Estimates, from a fitted model

# ML-estimated thermal conductivity k [W/(m K)]; ML-estimated volume per atom V₀ [Å^3]; ML-estimated polycrystalline bulk modulus [GPa]; ML-estimated enthalpy of formation from the elements [eV/atom]; ML-estimated Debye temperature [K]
Rb5CoSb2 (R-3m), 0.75, 40.0, 15, -0.37, 130
cubic Cu3TaS2.83W1.17 (#215), 7.4, 17.36, 78, -0.53, 260
K3Sm3Sc2Ag3F21, 0.88, 14.56, 61, -3.44, 300
BaSiAs2, 2.74, 27.1, 48, -0.77, 230
Cu3In2Si3S12, 1.28, 20.3, 54, -0.71, 290
KAl(MoO4)2, 2.85, 15.67, 33, -2.36, 340
Rb4SnCl6, 0.462, 33.4, 14, -1.91, 150
Eu3Al3Bi4, 1.89, 30.6, 40, -0.66, 180
YSn4S7, 0.90, 23.4, 40, -0.87, 250
ZnTe2S2O6F6, 1.12, 14.41, 29, -1.72, 260
Dy6Mn(SiSe7)2, 0.89, 23.6, 61, -1.57, 230
CaMgGeO4, 3.68, 13.04, 100, -2.81, 530
SrCu2S2, 1.56, 18.63, 71, -1.14, 300
Zn1.92V0.0312Ti1.0088O4, 2.49, 10.81, 170, -2.47, 500
TiCr0.99Sr0.01P, 8.3, 13.07, 180, -0.95, 590
cubic mercury dihydride (#225), 3.08, 14.85, 17, 0.26, 130
tin ditelluride, 1.66, 31.5, 29, -0.21, 150
ScCl0.09Br2.91, 1.31, 30.5, 16, -1.99, 170
Zr2GaV4Fe3, 10.1, 14.68, 150, -0.26, 390
Cu0.88Ag0.1InTe1.92O0.08, 1.91, 29.3, 43, -0.34, 190
Br3CsGe0.52Sn0.48, 0.439, 37.2, 17, -1.31, 140
NaCe0.8La0.2Ga4Se8, 0.89, 25.5, 37, -1.10, 210
Ti3Pb3WO11, 1.57, 13.12, 79, -2.43, 300
Ni1.1Tm0.001Mo0.899O4, 3.88, 11.31, 140, -1.74, 450
KTlS, 0.96, 30.7, 17, -0.82, 140
Y3FeTeO5, 2.96, 15.37, 110, -3.04, 360
Zn(InO2)2, 12.4, 12.57, 170, -1.89, 430
tetragonal SrPr2ZnO5 (#140), 2.00, 14.24, 120, -3.15, 400
Fe4Si3O12, 7.2, 10.70, 150, -2.36, 640
Bi0.98Sb0.02, 9.5, 34.9, 34, 0.00, 120
AgCsI2, 0.262, 41.3, 14, -1.07, 99
SrCu2Se2, 1.29, 20.8, 59, -1.03, 230